# Estimates from a network trained on simulations for known or invented materials

We ran ML-RPBE on the (10-10) surface of Zr5MnSb3 [P63/mcm] and found that its energy of adsorption of OH (GGA-RPBE) is -1.72 eV. We ran ML-DFT (r2SCAN) on the MnAlB (010) surface [Cmcm] and found that its r2SCAN Ead(NH3) is -0.91 eV. When the (110) surface of Fe2Cu2Zn3Sn [I-42d] is calculated with ML-RPBE, the E_ads(H) from RPBE is -0.25 eV. When the Pd2Cu (001) surface [C2/c] is calculated with ML-RPBE, the energy of adsorption of COOH (GGA-RPBE) is -0.50 eV. We ran ML-RPBE on the (0001) surface of CuSe [P3m1] and found that its E_ads(H) from RPBE is -0.02 eV. When the Ta4FeAl (100) surface [P4/mcc] is calculated with ML-DFT (r2SCAN), the adsorption energy E_ads of O at the r2SCAN level is -2.78 eV. When the (11-20) surface of Zr5Cr19P12 [P-62m] is calculated with ML-DFT (r2SCAN), the adsorption energy E_ads of H at the r2SCAN level is -1.13 eV. We ran ML-RPBE on the (01-12) surface of Ba2RaHf3As2P4 [R-3m] and found that its E_ads(H) from RPBE is 0.11 eV. We ran ML-DFT (r2SCAN) on the Zr4Al2Zn5CuSi (10-12) surface [P3m1] and found that its adsorption energy E_ads of F at the r2SCAN level is -2.49 eV. We ran an ML model of the study of adsorption in HSE06+D4 (starting from r²SCAN's structures) on the Bi2Ge2S5 (0001) surface [P-3m1] and found that its ΔE_H* (HSE06+D4) is 1.00 eV. When the (101) surface of CuGa [P4/mmm] is calculated with ML-DFT (r2SCAN), the adsorption energy E_ads of H at the r2SCAN level is 0.12 eV. When the Cu2ZnY2S5 (010) surface [Cm] is calculated with ML-DFT (r2SCAN), the adsorption energy E_ads of F at the r2SCAN level is -1.04 eV. When the Ba2ZnN (01-11) surface [P-3] is calculated with ML-RPBE, the E_ads(N) from RPBE is -0.09 eV. When the (111) surface of GdCd [Pm-3m] is calculated with ML-BEEF-vdW, on RPBE's structures, the ΔE_ads of N* (DFT, BEEF-vdW) is -1.93 eV. When the HfTi2SnAu2 (012) surface [Pm] is calculated with ML-RPBE, the energy of adsorption of OH (GGA-RPBE) is -1.95 eV. When the MnGa2Br8 (112) surface [C2/m] is calculated with ML-RPBE, the E_ads(H) from RPBE is 1.18 eV.